Estimated by a model fitted to DFT

GeO2 (space group P3121), Bi migration by the interstitial mechanism, α-quartz, charge +3 by ML-predicted DFT (r2SCAN) → migration barrier 0.96 eV
SiO2 (space group P3221), N migration by the vacancy mechanism, α-quartz, on O's site, paired with a vacancy of O, charge +3 by ML-hybrid DFT (HSE06) → migration barrier 3.24 eV
MgO (space group Fm-3m), P migration by the vacancy mechanism, rock-salt, on O's site, paired with a vacancy of O, charge +3 by ML-estimated DFT (r2SCAN) → migration barrier 2.59 eV
orthorhombic yttrium(III) fluoride, Pd_i diffusion, neutral charge state by estimated DFT (r2SCAN) → migration barrier 0.79 eV